two-layer YCuP₂Se₆ slab / ML-r2SCAN+rVV10 (remark: this method failed a lab check) / work of adhesion: 0.26 J/m2
thallium chloride (100) [Pm3̄m] on top of scandium oxide (100) [Ia3̄] / ML-r2SCAN+rVV10 (remark: this method failed a lab check) / interfacial work of separation: 1.0 J/m2